Surrogate-model predictions

Ca₃GeO(110) (Imma) with a Sc₂C(0001) (P-3m1) overlayer | ML-predicted r2SCAN+rVV10 (remark: this method failed a lab check: work of separation) | work of interfacial separation: 1.54 J/m2
NaRhO₂(10-14) (R-3m) with a KGa₃(112) (I-4m2) overlayer | ML-predicted r2SCAN+rVV10 | work of interfacial separation: 1.43 J/m2
TeO₃(0001) (R-3c) with a PdAs₂(111) (Pa-3) overlayer | ML-predicted r2SCAN+rVV10 (remark: this method failed a lab check: work of separation) | work of interfacial separation: 2.3 J/m2
Pm-3m ScPd3(110) on Pnma Pd3B(001) | ML-predicted r2SCAN+rVV10 | work of interfacial separation: 3.07 J/m2
Ba₂OTe(001) (P4/nmm) with a Ba₄Sb₂O(001) (I4/mmm) overlayer | ML-predicted r2SCAN+rVV10 | work of interfacial separation: 0.66 J/m2
BaPd(111) (Cmcm) with a Sb₂Te(0001) (P-3m1) overlayer | ML-predicted r2SCAN+rVV10 | work of interfacial separation: 1.12 J/m2
Ru₂Si(001) (Pnma) with a HfIr₃(100) (Pm-3m) overlayer | ML-predicted r2SCAN+rVV10 | work of interfacial separation: 4.89 J/m2
Cmcm LaRh(010) on Pnnm PtGe2(010) | ML-predicted r2SCAN+rVV10 | work of interfacial separation: 2.29 J/m2
P42/ncm AuI(001) on Fm-3m MgO(100) | ML-predicted r2SCAN+rVV10 | work of interfacial separation: 0.3 J/m2
Y₃TaO₇(010) (C222₁) with a HfO₂(001) (P4₂/nmc) overlayer | ML-predicted r2SCAN+rVV10 | work of interfacial separation: 1.9 J/m2
SrSb₂O₆(10-11) (P-31m) with a HfSe₃(10-1) (P2₁/m) overlayer | ML-predicted r2SCAN+rVV10 | work of interfacial separation: 0.55 J/m2
SnF₄(001) (I4/mmm) with a Pt(111) (Fm-3m) overlayer | ML-predicted r2SCAN+rVV10 (remark: this method failed a lab check: work of separation) | work of interfacial separation: 0.41 J/m2
GeO₂(10-10) (P3₁21) with a W₂B(101) (I4/mcm) overlayer | ML-predicted r2SCAN+rVV10 (remark: this method failed a lab check: work of separation) | work of interfacial separation: 3.36 J/m2
InGaP₂(100) (P-4m2) [zincblende (110)] with a Ti₂O₃(01-12) (R-3c) overlayer | ML-predicted r2SCAN+rVV10 (remark: this method failed a lab check: work of separation) | work of interfacial separation: 0.77 J/m2
ZnTiO₃(0001) (R-3) with a PdAs₂(111) (Pa-3) overlayer | ML-predicted r2SCAN+rVV10 (remark: this method failed a lab check: work of separation) | work of interfacial separation: 1.04 J/m2
NdS₂(100) (P2₁/c) with a TbHg(100) (Pm-3m) overlayer | ML-predicted r2SCAN+rVV10 (remark: this method failed a lab check: work of separation) | work of interfacial separation: 2.22 J/m2
Ce(111)/OsO₂(110) stack | ML-predicted r2SCAN+rVV10 (remark: this method has passed no lab check, and failed one on pairs that react) | work of separation (WoS): 4.92 J/m2
P63/mcm Ti5Si3(10-11) on Pm-3m LaZn(110) | ML-predicted r2SCAN+rVV10 | work of interfacial separation: 2.57 J/m2
LaCuO₃(01-12) (R-3c) with a ScB₁₂(100) (Fm-3m) overlayer | ML-predicted r2SCAN+rVV10 | work of interfacial separation: 5.4 J/m2
TeO₂(101) (P4₁2₁2) with a TiC(100) (Fm-3m) overlayer | ML-predicted r2SCAN+rVV10 (remark: this method failed a lab check: work of separation) | work of interfacial separation: 0.96 J/m2
LiTl(110) (Pm-3m) with a MoB₂(10-11) (R-3m) overlayer | ML-predicted r2SCAN+rVV10 | work of interfacial separation: 2.24 J/m2
ZnO(10-10) (P6₃mc) with a Ca₂Sn(100) (Pnma) overlayer | ML-predicted r2SCAN+rVV10 | work of interfacial separation: 1.71 J/m2
Ti₃SiC₂(0001) (P6₃/mmc) with an Ag₃Sn(100) (Pmmn) overlayer | ML-predicted r2SCAN+rVV10 | work of interfacial separation: 3.62 J/m2
NbB(111) (Cmcm) with a TaO₂(100) (P4₂/mnm) overlayer | ML-predicted r2SCAN+rVV10 | work of interfacial separation: 2.59 J/m2
P-3m1 PdTe2(0001) on Pnma CaH2(100) | ML-predicted r2SCAN+rVV10 (remark: this method failed a lab check: work of separation) | work of interfacial separation: 0.48 J/m2
Pd₇Se₄(010) (P2₁2₁2) with a VB(111) (Cmcm) overlayer | ML-predicted r2SCAN+rVV10 | work of interfacial separation: 3.03 J/m2
YSF(0001) (P6₃/mmc) with a Mo₂C(101) (Pbcn) overlayer | ML-predicted r2SCAN+rVV10 (remark: this method failed a lab check: work of separation) | work of interfacial separation: 1.26 J/m2
Ba₃SnO(110) (Pm-3m) with a MnAs(10-10) (P6₃/mmc) overlayer | ML-predicted r2SCAN+rVV10 | work of interfacial separation: 1.04 J/m2
LaPt₂(110) (Fd-3m) with a Ti₂GaN(0001) (P6₃/mmc) overlayer | ML-predicted r2SCAN+rVV10 | work of interfacial separation: 4.04 J/m2
PdAs₂(110) (Pa-3) with a Ti₃AlN(100) (Pm-3m) overlayer | ML-predicted r2SCAN+rVV10 | work of interfacial separation: 2.72 J/m2
KH(100) (Fm-3m) with a RuAs₂(101) (Pnnm) overlayer | ML-predicted r2SCAN+rVV10 | work of interfacial separation: 0.73 J/m2
KPrO₂(10-14) (R-3m) with a LuIr₂(100) (Fd-3m) overlayer | ML-predicted r2SCAN+rVV10 (remark: this method failed a lab check: work of separation) | work of interfacial separation: 1.35 J/m2